Estimated by a model fitted to DFT

cubic LaPt2(100)/stannite Ag2ZnSnS4(001) interface
functional: ML-estimated r2SCAN+rVV10
remark: this method failed a lab check: work of separation
ideal work of separation: 2.7 J/m2